Approximate values from a learned model for materials that may not exist (not first-principles results).

compound  space group  theory  remark  result
melt-quenched amorphous 47.7B$_{2}$O$_{3}$·43.8MgO·8.6Al$_{2}$O$_{3}$  -  ML-r²SCAN+rVV10  a learned potential made the glass  energy of formation ΔE$_{f}$ -2.74 eV/atom
C$_{9}$H$_{20}$ClO$_{3}$PV  P$\bar{1}$, No. 2  ML-HSE  -  electronic part of the relative permittivity (ε$_{el}$) 2.54